# Machine-learning estimates for real and hypothetical materials (not simulated directly)

We ran ML-DFT-HSE06 on CsMg4AsP2 (P4/mmm) and found that its estimated band-gap energy is 1.9 eV.
When vacancy-mediated Ni self-diffusion in Cu2SiNi21P6 (C2/m) (path: the easiest) is calculated with ML-r2SCAN on a learned potential's paths, the activation energy for migration is 0.9 eV.
When a-Hf0.72Sc0.28O0.744N0.744 is calculated with ML-r2SCAN+rVV10 (remark: a learned potential made the glass), the ΔE_form is -2.7 eV/atom.
When Y5Si3C (I4/mmm) is calculated with ML-r2SCAN+rVV10, the G is 47 GPa.